- Sr$_4$Y$_8$Ba$_5$O$_{21}$ [#87]: ML-r2SCAN+U predicted band gap volume deformation potential -0.96 eV
- Ru$_4$Ca$_5$O$_{15}$ [#165]: ML-DFT (r2SCAN) predicted band gap volume deformation potential 0.96 eV
- ScIn3GeSeS9 [P21/m]: ML-DFT (r2SCAN) predicted band gap volume deformation potential -0.51 eV
- MnSr$_2$S$_3$ [#62]: ML-r2SCAN+rVV10 predicted band gap volume deformation potential 2.61 eV
- RhAgSrF$_6$ [#149]: ML-DFT (r2SCAN) predicted band gap volume deformation potential 0.04 eV
- SrAg2TiSe3S [P1]: ML-r2SCAN+rVV10 predicted band gap volume deformation potential 2.66 eV
- Li$_2$Cs$_2$GeO$_4$ [#5]: ML-DFT (r2SCAN) predicted band gap volume deformation potential -5.61 eV
- PtLa$_3$SiS$_7$ [#1]: ML-DFT (r2SCAN) predicted band gap volume deformation potential 1.30 eV